Au (111) [Fm3̄m]/AlN (101̄0) [P6₃mc] interface by ML-r2SCAN+rVV10 (remark: this method failed a lab check) → ideal work of separation 1.76 J/m2
rhombohedral LiPS₂(41̄3̄2) surface [#148], from the bulk band edges by ML-DFT (r2SCAN) → ionisation energy 5.90 eV
LaC2 on SiGe(001) by ML-r2SCAN with HSE06 band edges (remark: this method failed a lab check) → barrier height Φ_Bn 0.44 eV
orthorhombic B₂CrO₆ [#62], cobalt interstitial by an ML model of the study of a defect (r2SCAN, against HSE06's band edges) (remark: further charges may be stable) → mid-gap defect formation energy in the most favourable chemical-potential limit 0.69 eV
rhombohedral AsNiO₄Tl [#148] by ML-r2SCAN+U → electron effective mass m* 1.26 m0
tetragonal As₃Cu₄Sc [#129], neutral scandium-site vacancy, Sc-rich limit by ML-DFT (r2SCAN) → E_f 2.64 eV
trigonal AsKMoO₆ [#149] by ML-hybrid DFT (HSE06) (remark: without LO-TO splitting) → highest phonon wavenumber at q = 0 (without LO–TO splitting) 812 cm⁻¹
tetragonal ErFe₂Ge₂(114) surface [#139] by ML-DFT (r2SCAN) → workfunction 3.99 eV
Ag₃Sb/Si (111) interface, with segregated Er by ML-DFT (r2SCAN) → interfacial energy σ 0.15 J/m2
triclinic C₁₄H₉MnO₇ [#2] by ML-r2SCAN+rVV10 → formation energy per atom -0.46 eV/atom
monoclinic Sb₃Se₆Y [#11] by ML-r2SCAN+D4 → formation energy per atom -0.74 eV/atom
amorphous 82.1SiO₂–12.6SrO–5.3Sc₂O₃ (mol%) by ML-r2SCAN+rVV10 (remark: a learned potential made the glass) → mass density 2.68 g/cm³
hexagonal BBi₃O₉Se(101̄0) surface [#173], from the bulk band edges by ML-hybrid DFT (HSE06) → ionisation energy 7.08 eV
orthorhombic RhSnSr [#62] by ML-DFT (r2SCAN) → predicted VBM–CBM gap 0.00 eV
tetragonal Ga₂TiY₂ [#127] by ML-DFT (r2SCAN) → formation energy per atom -0.56 eV/atom
ThC [Fm-3m] by ML-DFT (r2SCAN) → electron-phonon resistivity at 300 K 59 μΩ-cm
orthorhombic Ru₅Sc₃ [#55], (Ru_Sc + Sc_Ru) defect complex, charge: 0 by ML-DFT (r2SCAN) → energy required to interchange two atoms on nearby lattice sites 1.58 eV
orthorhombic Al₂Be₅Ge₃Mg₃O₁₇ [#63] by ML-hybrid DFT (HSE06) → optical dielectric constant 3.03
orthorhombic BaCdOS(001) surface [#63] by ML-DFT (r2SCAN) → surface formation energy 0.63 J/m2
SnO₂ (101) [P4₂/mnm]/Ba₃W₂O₉ (112̄3) [R3̄c] junction by ML-r2SCAN+rVV10 with HSE06 band edges → barrier height for holes going from SnO₂ to Ba₃W₂O₉ 0.08 eV
Fm-3m K2O(111) on P6322 SrTa4O11(10-12) by ML-r2SCAN+rVV10 with HSE06 band edges → barrier height for holes going from K₂O to SrTa₄O₁₁ 1.75 eV
YZrRe2Os2 [C2/m] by ML-DFT (r2SCAN) → predicted VBM–CBM gap 0.00 eV
tetragonal CuHgPt₂(203) surface [#123] by ML-DFT (r2SCAN) → surface formation energy 1.26 J/m2
Ba3Mn2Ta2O12 [Pn-3m] by ML-r2SCAN+U → hole effective mass 1.98 m0